Properties predicted by machine learning for real and hypothetical materials (not first-principles results)

| compound | symmetry | functional | remark | highest optical phonon frequency at Γ [cm-1] |
|---|---|---|---|---|
| Ca3Te2S | P-3m1 | ML-r²SCAN+rVV10 | without LO-TO splitting | 268 |
| Cd₅OS₄ | R3m | ML-r²SCAN+rVV10 | without LO-TO splitting | 409 |
| V₈Ti₃CrO₂₈ | R-3 | ML-r²SCAN+U | without LO-TO splitting | 1056 |
| Mg₂Zr₄O | C2/m | ML-DFT-r2SCAN | without LO-TO splitting | 438 |